Estimated by a model fitted to DFT

Compound; Symmetry; System; Functional; Remark; Result
rock-salt MgO; -; Y atom occupying a Mg site next to an extra, interstitial C atom; ML-HSE06; -; equilibrium binding energy at the valence band's top -2.01 eV
CuAu-I ordered InGaAs2; -; Na on Ga's site next to a vacancy of In, an ordered alloy; ML-estimated HSE06; -; charge-conserving binding energy for Na_Ga(-1) + v_In(-1) → Na_Ga–v_In(-2) 0.74 eV
zinc-blende ZnTe; -; Y substituting for Zn immediately neighbouring one Hf atom in place of a host Zn atom; ML-predicted HSE06; shallow levels aren't counted; +3/+1 level below the conduction band minimum 1.11 eV
wurtzite AlN; P63mc; Si on Al's site next to interstitial K; estimated HSE06; -; reaction energy gain for Si_Al(+1) + K_i(-1) → Si_Al–K_i(0) 1.45 eV
SiC; -; Nb_C + V_C complex carrying total charge -2, 3C; estimated r2SCAN; -; kinetic barrier to long-range diffusion 4.21 eV
silicon; -; interstitial C atom adjacent to one P atom in place of a host Si atom; ML-estimated HSE06; -; binding energy of the 0 complex 0.86 eV
wurtzite ZnO; -; single Ge atom replacing Zn in the first coordination shell of substitutional Re on the Zn site; ML-estimated HSE06; shallow levels aren't counted; transition level above valence band (+4/+3) 1.18 eV
Al2O3; -; Nb on interstitial sites in the +2 charge state, corundum; ML-predicted r2SCAN; -; migration barrier 3.26 eV